Neural-network predictions for real and hypothetical materials (not first-principles results):

Y₂Ru₂Si (C2/c) by ML-r2SCAN → colour CIELAB (L*) 78
LaTeS₄ (P6₃/mcm) by ML-r²SCAN+rVV10 → interband ε2 (2 eV) 3.2
KTlBr4 (Pnna) by ML-r²SCAN+rVV10 → predicted gap slope with log volume 1.2 eV
amorphous W₀.₇B₀.₃ by ML-r2SCAN (remark: a learned potential made the glass) → mean coordination 12
K₈Rb₄At₂IBr₉ (Cmmm) by ML-r²SCAN + SOC → conduction spin splitting coefficient α 0.000 eV Å
Fe (100) [Im3̄m]/BaO (100) [Fm3̄m] junction by ML-r²SCAN+rVV10 → shortest distance across 2.0 Å
Mg₄ThS₆ (Cmcm), neutral S monovacancy (V_S), at the S-rich extreme by ML-r²SCAN+rVV10 → change of net moment 0.0 μB
Y₄PdRh₂Al (R3̄m) by ML-r2SCAN → highest plasma frequency 4.5 eV
LaAl₃(BO₃)₄ (R32), T = 300 K by ML-r2SCAN → lattice thermal conductivity (c) 10 W/(m K)
TlCrS₃ (R3̄) by ML-r²SCAN+rVV10 → hole mass (along c) 1.7 m_e
YCrN₃ (Pmc2₁) by ML-r²SCAN shifted to the HSE06 gap → refractive index at 589 nm 3.6
VCr₃O₉ (Cc) by ML-r²SCAN+U → Curie Weiss temperature 150 K
ReSeF₄ (C2/c) by ML-r²SCAN+rVV10 shifted to the HSE06 gap → predicted onset above band gap 0.08 eV
C₂H₇Li₃S (P2₁/c) by ML-r²SCAN+rVV10 → density 1.3 g/cm³
Ge/Al₀.₃₁₂₅In₀.₆₈₇₅P heterojunction, pseudomorphic on GaAs(110) by ML-HSE06 + SOC → predicted second layer's gap 2.0 eV
VRu4C (C2/m) by ML-r2SCAN → magnetisation 0.02 T
In₄Fe₃Ir₆Pd₈ (Fm3̄m) by ML-r2SCAN → elastic constant (C12) 170 GPa
In₄Rh₆S₁₅ (P1) by ML-r2SCAN → hole polaron mass 2.0 m_e
Ag₃RhHfO₅ (Fdd2), T = 300 K by ML-r2SCAN → median speed (heat carriers) 2.1 km/s
Y₃Pd₈Ag (R3m) by ML-r2SCAN → colour CIELAB (L*) 80
Nb₂GaNi₁₁Pd₄Ru₂ (P2/m) by ML-r2SCAN → elastic constant (C44) 96 GPa
SbPSe2O2 (P213) by ML-r²SCAN+rVV10 → distance to the next valence band 0.00 eV
MnCr₃Sb₂Te₃S (P2/m) by ML-r²SCAN+rVV10 → permittivity at 633 nm (ε1) 9
YZrO₂N (Ibca) by ML-r2SCAN → density 5.4 g/cm³
Al₂CTe (Pna2₁) by ML-r²SCAN + SOC → conduction spin splitting 0 meV
NiMg₂ (I4/mcm) by ML-r2SCAN → interband ε2 (0.75 eV) 39
CoAuF5 (Immm) by ML-r²SCAN+U → predicted least direct gap 1.2 eV
VIr₂ (Immm) by ML-r2SCAN → longitudinal sound speed 5.5 km/s
TiSi (001) [Pnma]/ZnS (110) [F4̄3m] Schottky contact by ML-r²SCAN+rVV10 with HSE06 band edges (remark: this method failed a lab check) → hole barrier 2.1 eV
Ba6Li4Sc2Ga4Os2O23 (P21) by ML-r²SCAN shifted to the HSE06 gap → predicted onset above band gap 0.04 eV
Hf15Se19 (R-3c) by ML-r2SCAN → Debye temperature 270 K
CrPSeO₃ (C2/m) by ML-r²SCAN+rVV10 → predicted least direct gap slope with log volume -0.4 eV